{"formula": "orthorhombic Ge3SiV4Zr4", "sg": "Pmmn", "xc": "ML-DFT (r2SCAN)", "interband ε_2 averaged over 800–2500 nm": 34.9}